Properties predicted by machine learning for real and hypothetical materials

HgB2S4 (space group I-4) by ML-DFT-r2SCAN -> optical index n 2.62
Y<sub>2</sub>In<sub>2</sub>Se<sub>3</sub>S<sub>3</sub> (space group Imm2, no. 44) by ML-r²SCAN and r²SCAN+rVV10 -> optical index n 2.52
Mg<sub>3</sub>W<sub>2</sub>O<sub>9</sub> (space group C2/c, no. 15) by ML-HSE06, of the electrons alone, at long wavelengths -> optical index n 1.96
Mg2NiIrO6 (space group R3) by ML-r²SCANh, of the electrons alone, at long wavelengths -> optical index n 2.70
CsK(ClO<sub>4</sub>)<sub>2</sub> (space group P2<sub>1</sub>/m, no. 11) by ML-DFT-r2SCAN -> optical index n 1.470
LiCrSi2O6 (space group C2/c) by ML-DFT-HSE06 -> optical index n 1.76
MnSnF<sub>4</sub> (space group P-1, no. 2) by ML-DFT-HSE06 -> optical index n 1.73
CrNSe<sub>3</sub> (space group R-3, no. 148) by ML-DFT-HSE06 -> optical index n 3.05
Be9Zn3CdHg3Te16 (space group I-42m) by ML-DFT-r2SCAN -> optical index n 2.84
KMgZr2CN5 (space group C2) by ML-DFT-r2SCAN -> optical index n 2.21
indium fluoride (space group R-3c, no. 167) by ML-DFT-r2SCAN -> optical index n 1.494
CuNiAs<sub>4</sub>O<sub>12</sub> (space group C2, no. 5) by ML-DFT-HSE06 -> optical index n 1.82